ML-r²SCAN predicts that LaPtAu11 in C2/m has a ρ$_{0λ}$ along the best axis of 16.2 ×10⁻¹⁶ Ω m².
ML-r²SCAN predicts that LaNiO$_{3}$ in Pnma, No. 62 has a ρ$_{0λ}$ along the best axis of 33.3 ×10⁻¹⁶ Ω m².